Task: estimate the ML-DFT (r2SCAN) result for magnesium beryllium chromium nitride (Mg3Be9Cr4N16) in #5.
Answer: effective mass (holes) 2.21 mₑ

Task: estimate the ML-r²SCAN, averaged at 300 K, over all directions result for IrPSe in #31.
Answer: avg. mh* 0.40 mₑ

Q: What does ML-r²SCAN+rVV10 give for Cu2MgZrSe4 in F23?
A: The effective mass (holes) is 1.03 mₑ.

Q: What does ML-r²SCAN+rVV10 give for Rb2Cd2Te2S in #12?
A: The effective mass (holes) is 0.91 mₑ.

Task: estimate the ML-r²SCAN+U result for cesium thallium copper chloride (CsTlCuCl6) in #74.
Answer: effective mass (holes) 3.7 mₑ

Q: What does ML-r²SCAN+rVV10 give for Cs2KRb2BAs3 in #19?
A: The effective mass (holes) is 3.8 mₑ.

Task: estimate the ML-r²SCAN+rVV10 result for PdS2 (palladium disulfide) in #61.
Answer: effective mass (holes) 0.61 mₑ

Task: estimate the ML-r²SCAN+rVV10 result for CaSc7Ti7Sb7O44 in P-1.
Answer: effective mass (holes) 4.4 mₑ

Task: estimate the ML-r²SCAN+rVV10 result for H11C15S5NO2F2 in #2.
Answer: effective mass (holes) 6.6 mₑ

Task: estimate the ML-DFT (r2SCAN) result for platinum tin oxide (PtSnO4) in #65.
Answer: effective mass (holes) 1.76 mₑ

Q: What does ML-DFT (r2SCAN) give for P3O7F in #5?
A: The effective mass (holes) is 5.4 mₑ.

Task: estimate the ML-r²SCAN+rVV10 result for cesium rubidium titanium arsenide (CsRb4TiAs3) in #87.
Answer: effective mass (holes) 2.56 mₑ

Q: What does ML-r²SCAN+U give for Na2C(PO4)F in Pbcn?
A: The effective mass (holes) is 16.1 mₑ.

Q: What does ML-r²SCAN+rVV10 give for TlPdH2Cl8 in #2?
A: The effective mass (holes) is 4.4 mₑ.

Q: What does ML-r²SCAN+rVV10 give for C8H18N2NiS2 in #7?
A: The effective mass (holes) is 13.4 mₑ.

Task: estimate the ML-r²SCAN+rVV10 result for SbF3 (antimony trifluoride) in #44.
Answer: effective mass (holes) 2.90 mₑ